formula & space group & case & theory & result \\
\hline
C5H8O7P2S2 & C2/c, monoclinic & (112) slab & ML-r2SCAN+rVV10 & valence band maximum below the vacuum level 6.15 eV \\
Cu2Fe11Mn & R3, rhombohedral & - & ML-DFT-r2SCAN & estimated E_g 0.00 eV \\